Estimates for ideal, clean interfaces

crystal  theory  remark  work of separation [J/m²]
cadmium(0001) in contact with ditungsten carbide (111)  ML-r²SCAN+rVV10  this method has passed no lab check, and failed one on pairs that react  2.24
Al3Sc(111) in contact with Ta-terminated tungsten carbide-structured tantalum nitride (10−11)  ML-r²SCAN+rVV10  this method has passed no lab check, and failed one on pairs that react  3.31
Pnma TiB(001) on Pbam Ti9Se2(010)  ML-r²SCAN+rVV10  -  3.47
ruthenium diarsenide (010)/KErTe2(10-14) stack  ML-r²SCAN+rVV10  -  0.58
aluminum(111) in contact with platinum silicide (011)  ML-r²SCAN+rVV10  this method has passed no lab check, and failed one on pairs that react  2.13
SrTl(100)/ditantalum boride (001) stack  ML-r²SCAN+rVV10  -  2.66
iridium monosilicide (011)/hexagonal cobalt(0001) stack  ML-r²SCAN+rVV10  -  3.64
ruthenium aluminide (110)/protactinium(101) stack  ML-r²SCAN+rVV10  -  4.77
tungsten monoboride (001)/TmIn3(110) stack  ML-r²SCAN+rVV10  -  2.54
manganese aluminum (201)/titanium aluminide (101) stack  ML-r²SCAN+rVV10  -  3.34
RbTbSe2(10-14)/silver metagermanate (011) stack  ML-r²SCAN+rVV10  -  1.2
ruthenium aluminide (110)/lead sulfide (111) stack  ML-r²SCAN+rVV10  this method failed a lab check: work of separation  1.05
Nb4AlC3(0001)/cubic gallium nitride (111)A stack  ML-r²SCAN+rVV10  this method failed a lab check: work of separation  4.84
P-6m2 MoC(11-20) on P42/mnm RuO2(100)  ML-r²SCAN+rVV10  -  3.3
CuPd(110) on In2O3(11−20) (corundum structure)  ML-r²SCAN+rVV10  this method failed a lab check: a work of adhesion's change between two substrates  1.51
ditantalum silicide (101)/RbTmO2(10-14) stack  ML-r²SCAN+rVV10  this method failed a lab check: work of separation  1.45